Calculated results with some random noise added

Within approximate HSE06, C in place of one O atom paired with Lu replacing a Hf atom in baddeleyite-type HfO2 is found to have a transition level above valence band (+3/+2) of 2.58 eV.